Approximate values: calculated results with some random noise added.

Based on approximate HSE06, the E_bind (neutral defects, positive = bound) for B on Si's site next to a vacancy of O in HfSiO4 (I41/amd) is estimated at about 4.06 eV.
Method: approximate r2SCAN; property: Eb(sol–vac) (attraction positive); structure: migration of the Ti_Ag–v_Ag pair in metallic silver; value: about 0.01 eV.
For reference, the approximate r2SCAN+rVV10 with HSE06 band edges valence band offset Ev(ZnSnF6) − Ev(Si3N4) for R-3 ZnSnF6(01-12) on P31c Si3N4(10-10) is about -2.6 eV.
Applied to wide sample 6 of the contact of amorphous Ti0.50(Si,Ge)0.50 on Si0.5Ge0.5 with Ge replaced by Sb at plane 4, site 5 (3 Ge and 1 Si neighbours), approximate r2SCAN (VASP, relaxed) gives the electron SBH shift as about -0.40 eV.
Our approximate HSE06 estimate of the E_bind (neutral defects, positive = bound) for the Se_Si-Pt_Si associate in elemental silicon is about 1.43 eV.
Turning to the Si_As-Mg_Ga associate in gallium monoarsenide, the approximate HSE06 (-/2-) double acceptor level below the conduction band amounts to 0.29 eV.
In this work, the (0/-) acceptor level above the valence band for the v_Ge-As_Si associate in zinc-blende SiGe (F-43m, cubic, ordered alloy) (remark: As_Si–v_Ge(0) can rearrange into a lower defect; As_Si–v_Ge(-1) can rearrange into a lower defect) at the approximate HSE06 level is about 0.8 eV.
